Machine-learning estimates, not calculations

C [Fd-3m], B-on-C substitution and substitutional Zn on the C site on neighbouring sites by ML-HSE06 → binding energy associated with B_C(-1) + Zn_C(0) → B_C–Zn_C(-1) 1.1 eV